Surrogate-model predictions for known or invented materials:

| crystal | symmetry | case | method | remark | result |
|---|---|---|---|---|---|
| GaIn2Cu3Se6 | C2, #5 | N_{Se}, in the growth limit that most favours this defect | ML-r2SCAN with HSE06 band edges | further charges may be stable | formation energy with Fermi level in mid gap 2.43 eV |
| CaZr on amorphous Al2O3 with 2 O/nm² between them | - | - | ML-r2SCAN | a learned potential made the glass | unrelaxed work of separation 3.01 J/m² |
| RhScSr2O6 | C2/m, #12 | - | ML-r2SCAN+U | - | estimated band gap 0.00 eV |
| Zn3Na4SCl10 | C2/c, #15 | - | ML-r2SCAN+D4 | - | bulk modulus 19.0 GPa |
| Hg0.125Zn0.5625Cd0.3125Se0.4375Te0.5625/ZnTe on InP(001) | - | - | ML-HSE06 + SOC | this method failed a lab check | electron barrier from the first layer into the second 1.00 eV |
| MgCd2TeSe2 | P-1 | Mg vacancy | ML-HSE06 | further charges may be stable | transition level above valence band (0/-1) 0.88 eV |
| Pt2Fe3Ge | Cmmm, #65 | - | ML-r2SCAN | - | formation energy -0.22 eV per atom |
| Cd3Hf2Te4O15 | C2, #5 | - | ML-r2SCAN | - | mean electron effective mass 1.70 electron masses |
| a-(Zr0.78Te0.16Ge0.06)O2 | - | - | ML-r2SCAN+rVV10 | a learned potential made the glass | density 5.39 g/cm³ |
| IrGa on top of AlN (0001) | - | - | ML-r2SCAN with HSE06 band edges | this method failed a lab check | electron barrier 2.79 eV |
| KAgSiO3 | Ibca | - | ML-HSE06 | - | electronic permittivity 2.90 |
| Pd2NpSi2 | I4/mmm, #139 | - | ML-r2SCAN | - | plasma frequency 3.73 eV |
| HfSiS contact to single-layer MoSSe (S side down) | - | - | ML-r2SCAN+rVV10 with HSE06 band edges | this method failed a lab check | electron barrier 0.48 eV |
| a-Si-Al-Y-O (cation ratio Si:Al:Y = 54:37:9) | - | - | an ML model of a learned potential | - | density 2.66 g/cm³ |
| Hf3Ca2Se8 | C2/m, #12 | - | ML-r2SCAN | - | formation energy -1.76 eV per atom |
| β-Al0.25In0.25Ga1.5O3/β-Al0.75Ga1.25O3 on β-In0.25Ga1.75O3(010) | - | - | an ML model of a dielectric-dependent hybrid + SOC | this method failed a lab check | hole barrier from the first layer into the second -0.03 eV |
| (01-13)-oriented Ti4V2Si3Os3 surface | P-3m1, #164 | - | ML-r2SCAN | - | surface energy 2.62 J/m² |
| SnMgAsP | I212121, #24 | - | ML-r2SCAN and r2SCAN+rVV10 | - | static dielectric constant 11.2 |
| Cu3Ni6Ca3Si4 | F-43m, #216 | - | ML-r2SCAN | - | formation energy -0.40 eV per atom |
| PtMoTa6 | C2/c, #15 | - | ML-r2SCAN | - | estimated band gap 0.00 eV |
| interface of AlGaP (Al fraction 0.8125) with AlGaP (Al fraction 0.3125) on GaAs(001) | - | - | ML-HSE06 + SOC | this method failed a lab check | hole barrier from the first layer into the second -0.31 eV |
| Nb2TiC2 | R-3m, #166 | - | ML-r2SCAN | - | resistivity at 300 K 19.1 μΩ cm |
| Zn2P2O7 | P-1 | (110) surface | ML-r2SCAN+rVV10 | - | ionization potential 7.82 eV |
| Zn2Cd2Ga6TeS12 | P-1 | - | ML-r2SCAN+rVV10 | without LO-TO splitting | highest zone-center phonon frequency 381 cm⁻¹ |
| CuSrNa | Cmcm, #63 | - | ML-r2SCAN, quasi-harmonic to first order | - | mean linear thermal expansion at 300 K by r2SCAN 29.0 10⁻⁶/K |
| Ta2O5 | I4/m, #87 | Ta–O antisite pair, charge: 0 | ML-r2SCAN | - | energy to exchange two nearby atoms 9.12 eV |
| Nb2CSe2 in bilayer form | - | - | ML-r2SCAN+rVV10 | this method failed a lab check | work of separation 0.386 J/m² |
| CoGa3 on c-BN(001) | - | - | ML-r2SCAN with HSE06 band edges | this method failed a lab check | electron barrier 3.19 eV |
| (30-1)-oriented Bi2Hf2Ca3Li2S11 surface | C2, #5 | from the bulk band edges | ML-r2SCAN+rVV10 | - | ionization potential 5.65 eV |
| V5PAu2 | I4/mcm, #140 | - | ML-r2SCAN | - | resistivity at 300 K 108 μΩ cm |
| Tl3B2S4 | Pnma, #62 | - | ML-r2SCAN | - | mean electron effective mass 0.84 electron masses |
| Ca2H3Cl | P-3m1, #164 | - | ML-HSE06 | - | electronic permittivity 4.07 |